Estimates, from a fitted model

Columns: ML-estimated band-gap energy [eV]; ML-estimated bulk modulus [GPa]; ML-estimated thermal conductivity [W/(m K)]; ML-estimated modulus of rigidity [GPa]; ML-estimated highest phonon frequency [cm-1]
CuSiAsS, 2.0, 90, 4.8, 39.5, 504
KDyO2, 5.7, 90, 5.1, 55, 469
Pd0.01Te0.99Mo2Se3, 1.4, 48, 15, 32.5, 348
Ti3Cl8, 1.8, 15, 1.7, 11.8, 383
HfS0.62Se1.38, 1.3, 37, 4.9, 25.6, 298
BaNb0.1Ta1.9V2O11, 2.4, 67, 2.5, 39.5, 1019
Fe3Ge2Se6S, 0.9, 40, 2.0, 20.7, 370
Cd0.48Ca0.52O, 3.5, 120, 5.9, 62, 428